ML estimates for possibly hypothetical materials (not simulated directly):

[ML-r2SCAN+rVV10 with HSE06 band edges] La (001)/Si-terminated La₂SiO₅ (010) interface: Schottky barrier Φn = 1.14 eV
[ML-r2SCAN+rVV10 with HSE06 band edges] CuAu(101) on BeAl2O4(101) (olivine structure): Schottky barrier Φn = 4.99 eV
[ML-r2SCAN+rVV10 with HSE06 band edges] Ni (111)/NaCl (001) interface: Schottky barrier Φn = 2.73 eV
[ML-r2SCAN+rVV10 with HSE06 band edges] Zn (0001)/NaTaO₃ (001) interface: Schottky barrier Φn = 0.13 eV